MgTiSb2O6 [No. 6]
functional: ML-DFT-r2SCAN
effective mass of a hole (m*_h): 1.82 m_e

CsNa4SbO5 [No. 12]
functional: ML-DFT-r2SCAN
effective mass of a hole (m*_h): 7.5 m_e

Sc4NbCr3Ni2O15 [Pc]
functional: ML-r²SCAN+U
effective mass of a hole (m*_h): 10.9 m_e

AmCoSnF6 [No. 149]
functional: ML-r²SCAN+U
effective mass of a hole (m*_h): 20.7 m_e

Rb2Li4Se3 [No. 15]
functional: ML-DFT-r2SCAN
effective mass of a hole (m*_h): 1.47 m_e

C3H10Cl2N2Pd [No. 57]
functional: ML-r²SCAN+rVV10
effective mass of a hole (m*_h): 2.49 m_e

TiCu2SiGeAuSe6 [C2/m]
functional: ML-DFT-r2SCAN
effective mass of a hole (m*_h): 1.15 m_e

Ca2IClF2 [No. 99]
functional: ML-r²SCAN+rVV10
effective mass of a hole (m*_h): 1.37 m_e